Estimated by a model fitted to DFT

[ML-predicted r2SCAN+rVV10] YGe(010)/KH(110) junction (remark: this method failed a lab check: work of separation): work of separation = 0.79 J m-2